Surrogate-model predictions

Pnma FeB(001) on Im-3 IrP3(100); surrogate r2SCAN+rVV10 (remark: this method failed a lab check: work of separation); work of separation 2.73 J/m²
Mg(10-11) (P6_3/mmc)/LaPt2(100) (Fd-3m) interface; surrogate r2SCAN+rVV10; work of separation 2.26 J/m²
Ag2SiO3(011) (P2_12_12_1)/MgF2(100) (P4_2/mnm) interface; surrogate r2SCAN+rVV10; work of separation 0.75 J/m²
Pd4Se(100) (P-42_1c)/Al4C3(0001) (R-3m) interface; surrogate r2SCAN+rVV10 (remark: this method failed a lab check: work of separation); work of separation 2.3 J/m²
Nb2Se3(10-1) (P2_1/m)/NiMnSb(110) (F-43m) interface; surrogate r2SCAN+rVV10; work of separation 1.01 J/m²
TaMoN(001) (P4/nmm)/Sr(10-10) (P6_3/mmc) interface; surrogate r2SCAN+rVV10; work of separation 1.16 J/m²
Pm-3m YbHg(100) on R-3c LaCuO3(01-12); surrogate r2SCAN+rVV10; work of separation 6.93 J/m²
Ti2GaC(0001) (P6_3/mmc)/PtCoO2(0001) (R-3m) interface; surrogate r2SCAN+rVV10; work of separation 7.29 J/m²
Fe(100) (Im-3m)/Nb(111) (Im-3m) interface; surrogate r2SCAN+rVV10; work of separation 4.5 J/m²
Ti5Al2C3(0001) (R-3m)/SrTe(100) (Fm-3m) interface; surrogate r2SCAN+rVV10 (remark: this method failed a lab check: work of separation); work of separation 1.23 J/m²
MgTe2O5(010) (Pbcn)/CaTiSiO5(100) (P2_1/c) interface; surrogate r2SCAN+rVV10; work of separation 0.86 J/m²
Co2MnGe(100) (Fm-3m)/TiAlN2(001) (P4/mmm) [rock salt (100)] interface; surrogate r2SCAN+rVV10; work of separation 4.77 J/m²
Ti4O5(100) (I4/m)/K2PtS2(011) (Immm) interface; surrogate r2SCAN+rVV10 (remark: this method failed a lab check: work of separation); work of separation 0.72 J/m²
CuSe2(010) (Pnnm)/SiO2(10-10) (P3_221) interface; surrogate r2SCAN+rVV10 (remark: this method failed a lab check: work of separation); work of separation 1.27 J/m²
YSi2(10-11) (P6/mmm)/Ta4N5(100) (I4/m) interface; surrogate r2SCAN+rVV10; work of separation 1.88 J/m²
GaAs(100) (F-43m)/LaScO3(001) (Pnma) interface; surrogate r2SCAN+rVV10; work of separation 1.14 J/m²
NiSi2(111) (Fm-3m)/Ta(100) (Im-3m) interface; surrogate r2SCAN+rVV10; work of separation 4.21 J/m²
TaN(11-20) (P-62m)/Pt(100) (Fm-3m) interface; surrogate r2SCAN+rVV10; work of separation 2.64 J/m²
BaMoO3(110) (Pm-3m)/PbTe(110) (Fm-3m) interface; surrogate r2SCAN+rVV10 (remark: this method failed a lab check: work of separation); work of separation 0.69 J/m²
Ni3S2(10-11) (R32)/NbIr3(100) (Pm-3m) interface; surrogate r2SCAN+rVV10; work of separation 3.4 J/m²
InF3(10-14) (R-3c)/RbO(011) (Immm) interface; surrogate r2SCAN+rVV10; work of separation 0.76 J/m²
Cu(100) (Fm-3m)/BeS(110) (F-43m) interface; surrogate r2SCAN+rVV10 (remark: this method failed a lab check: work of separation); work of separation 1 J/m²
MoGe2(101) (Pnma)/ZrGe2(010) (Cmcm) interface; surrogate r2SCAN+rVV10; work of separation 2.6 J/m²
Cmcm CrB(010) on Pm-3m HfIr3(111); surrogate r2SCAN+rVV10; work of separation 5.11 J/m²
W2C(101) (Pbcn)/MoTe2(0001) (P6_3/mmc) interface; surrogate r2SCAN+rVV10 (remark: this method failed a lab check: work of separation); work of separation 1.48 J/m²
CoGa(111) (Pm-3m)/B6O(0001) (R-3m) interface; surrogate r2SCAN+rVV10 (remark: this method failed a lab check: work of separation); work of separation 3.53 J/m²
CsPbBr3(100) (Pm-3m)/Ba2ZnO3(001) (C2/c) interface; surrogate r2SCAN+rVV10; work of separation 1.12 J/m²
Ni3Sn4(100) (C2/m)/Ir(100) (Fm-3m) interface; surrogate r2SCAN+rVV10; work of separation 3.86 J/m²
TaB2(10-12) (P6/mmm)/LaPd3(110) (Pm-3m) interface; surrogate r2SCAN+rVV10; work of separation 3.52 J/m²
Ti4O5(001) (I4/m)/Na2S(110) (Fm-3m) interface; surrogate r2SCAN+rVV10 (remark: this method failed a lab check: work of separation); work of separation 0.86 J/m²
Pm-3m CuAu3(110) on P4mm PbTiO3(100); surrogate r2SCAN+rVV10 (remark: this method failed a lab check: work of separation); work of separation 1.11 J/m²
Nb2C(201) (Pnma)/Sm(0001) (P6_3/mmc) interface; surrogate r2SCAN+rVV10; work of separation 3.27 J/m²